Predictions of a model fitted to DFT for known or invented materials (not calculations).

| formula | symmetry | method | elastic constant (C66) [GPa] |
|---|---|---|---|
| AgYBaSe3 | P21/m | ML-r²SCAN+rVV10 | 33.5 |
| Rh4ZrLaSrNa | P4/mmm | ML-r²SCAN | 34.5 |
| PdNb2 | Fmmm | ML-r²SCAN | 75.2 |
| K2P3 | Cmc21 | ML-r²SCAN+rVV10 and r²SCAN | 11.1 |
| ordered AlSb0.5P0.5 | P1 | ML-r²SCAN | 45.0 |
| RhNiMgAs2 | P4/nmm | ML-r²SCAN | 42.3 |
| Ga3InAl4Ca8O24 | P21/m | ML-r²SCAN | 82.4 |
| NiRu6C | C2/m | ML-r²SCAN | 169.1 |
| Nb4Ta12As9C3 | C2/m | ML-r²SCAN | 125.1 |
| ZrHf2S6 | C2/m | ML-r²SCAN+rVV10 | 23.6 |
| AgCd2GaSe4 | Cm | ML-r²SCAN+rVV10 and r²SCAN | 11.1 |
| SnGaZn2Pd4 | P4/mmm | ML-r²SCAN | 11.4 |
| Ca3Sc2O5Cr | P4/mmm | ML-r²SCAN | 88.0 |
| Ni9CuTiScSb4 | C2 | ML-r²SCAN | 53.9 |
| SrCuSe2O6 | Pmn21 | ML-r²SCAN | 23.7 |
| BMnPd6 | P4/mmm | ML-r²SCAN | 76.0 |
| ZrAg2Ce2 | C2/c | ML-r²SCAN | 22.5 |
| Co2MgDy2 | Immm | ML-r²SCAN | 36.3 |
| RaAl2Ge2O8 | C2/c | ML-r²SCAN | 29.2 |
| Sc7Ge2Te2 | Imm2 | ML-r²SCAN | 60.2 |
| Pd9Cu9Ta4Y2 | Cmcm | ML-r²SCAN | 63.9 |
| MgCsI3 | P4/mbm | ML-r²SCAN+rVV10 | 11.2 |
| GaRhNiV | I-4m2 | ML-r²SCAN | 132.2 |
| S2Rh4GaPd3 | P-4m2 | ML-r²SCAN | 68.5 |